Surrogate-model predictions

Q: What does ML-predicted r²SCAN+rVV10 give for P4/mmm PdHg(110) on I-4 Ni3P(101)?
A: The work of separation is 2.51 J m⁻².

Task: estimate the ML-predicted r²SCAN+rVV10 result for a monoclinic NbSb2(001)/α-V2C(111) stack.
Answer: work of separation 3.44 J m⁻²